Estimated by a model fitted to DFT

tetragonal Pt2Si(101)/orthorhombic TiSi(210) | estimated r2SCAN+rVV10 | interfacial work of separation 2.7 J/m^2
orthorhombic TiSi(110)/antifluorite Rh2P(111) | estimated r2SCAN+rVV10 | interfacial work of separation 2.75 J/m^2
orthorhombic Pd2B(010)/cubic Fe(100) | estimated r2SCAN+rVV10 | interfacial work of separation 3.78 J/m^2
trigonal HfS2(0001)/γ-KNO3(11-20) | estimated r2SCAN+rVV10 | interfacial work of separation 0.24 J/m^2
orthorhombic RuGa2(111)/hexagonal WSe2(0001) | estimated r2SCAN+rVV10 | interfacial work of separation 0.45 J/m^2
R3m NiS(11-20) on I4/mmm OsAl2(001) | estimated r2SCAN+rVV10 (remark: this method failed a lab check: work of separation) | interfacial work of separation 2.43 J/m^2
trigonal Ti3O(0001)/monoclinic ZrS3(001) | estimated r2SCAN+rVV10 (remark: this method failed a lab check: work of separation) | interfacial work of separation 4.36 J/m^2
R-3m Bi(0001) on Cmc21 ZrGeTe4(010) | estimated r2SCAN+rVV10 (remark: this method failed a lab check: work of separation) | interfacial work of separation 0.25 J/m^2
monoclinic Nb2Se3(10-1)/cubic Sc4C3(110) | estimated r2SCAN+rVV10 (remark: this method failed a lab check: work of separation) | interfacial work of separation 1.99 J/m^2
Mn5Si3-type Y5Si3(10-10)/orthorhombic Ca2SnO4(010) | estimated r2SCAN+rVV10 (remark: this method failed a lab check: work of separation) | interfacial work of separation 3.66 J/m^2
α-GaF3(01-12)/orthorhombic BeSiN2(010) | estimated r2SCAN+rVV10 | interfacial work of separation 1.58 J/m^2
monoclinic Cu6Sn5(001)/cubic YMg(100) | estimated r2SCAN+rVV10 | interfacial work of separation 2.71 J/m^2
orthorhombic BiInO3(100)/cubic MgAl2O4(110) | estimated r2SCAN+rVV10 | interfacial work of separation 2.59 J/m^2
face-centered cubic Al(111)/rhombohedral CaPdF6(11-20) | estimated r2SCAN+rVV10 (remark: this method failed a lab check: work of separation) | interfacial work of separation 3.02 J/m^2
rhombohedral Bi(01-15)/rhombohedral Ni3C(01-12) | estimated r2SCAN+rVV10 | interfacial work of separation 2.37 J/m^2
L12-ordered CuAu3(111)/rhombohedral RhF3(10-14) | estimated r2SCAN+rVV10 (remark: this method failed a lab check: work of separation) | interfacial work of separation 1.6 J/m^2
Al(111)/OsO2(101) (rutile structure) | estimated r2SCAN+rVV10 (remark: this method has passed no lab check, and failed one on pairs that react) | interfacial work of separation 3.26 J/m^2
TaN(10-10) [P-6m2]/orthorhombic YAlO3(100) | estimated r2SCAN+rVV10 (remark: this method failed a lab check: work of separation) | interfacial work of separation 1.39 J/m^2
Pm-3m SrTiO3(110) on P-43m Cu3VS4(110) | estimated r2SCAN+rVV10 | interfacial work of separation 0.87 J/m^2
tetragonal LuVO4(100)/t-ZrO2(101) | estimated r2SCAN+rVV10 | interfacial work of separation 1.42 J/m^2
TaN(11-20) [P-6m2]/trigonal MgAl2C2(0001) | estimated r2SCAN+rVV10 (remark: this method failed a lab check: work of separation) | interfacial work of separation 2.95 J/m^2
orthorhombic Zr2Se(100)/tetragonal CuGaS2(110) | estimated r2SCAN+rVV10 (remark: this method failed a lab check: work of separation) | interfacial work of separation 1.62 J/m^2
layered perovskite Ca3Ti2O7(100)/tetragonal Ga2AsP(112) [zincblende (110)] | estimated r2SCAN+rVV10 | interfacial work of separation 0.52 J/m^2
rhombohedral LaAlO3(11-20)/orthorhombic perovskite YScO3(100) | estimated r2SCAN+rVV10 | interfacial work of separation 3.42 J/m^2